{"compound": "a-(SiO2)0.485(MgO)0.331(Y2O3)0.112(Ta2O5)0.071", "method": "an ML model of a learned potential", "density (d) [g/cm^3]": 4.0}
{"compound": "amorphous Si25Se46S29", "method": "an ML model of a learned potential", "density (d) [g/cm^3]": 2.7}
{"compound": "amorphous Ge19Sb13As51Te17", "method": "an ML model of a learned potential", "density (d) [g/cm^3]": 5.2}
{"compound": "a-(Y2O3)0.318(SiO2)0.485(Sc2O3)0.197", "method": "an ML model of a learned potential", "density (d) [g/cm^3]": 4.0}
{"compound": "amorphous Ge9Sb16Te75", "method": "an ML model of a learned potential", "density (d) [g/cm^3]": 5.8}
{"compound": "a-Ge9Sb17Se58S16", "method": "an ML model of a learned potential", "density (d) [g/cm^3]": 4.3}
{"compound": "amorphous Si71Sr19Ta10 oxynitride with 8% N", "method": "an ML model of a learned potential", "density (d) [g/cm^3]": 3.3}
{"compound": "a-(Sc2O3)0.342(SiO2)0.55(TiO2)0.107", "method": "an ML model of a learned potential", "density (d) [g/cm^3]": 3.1}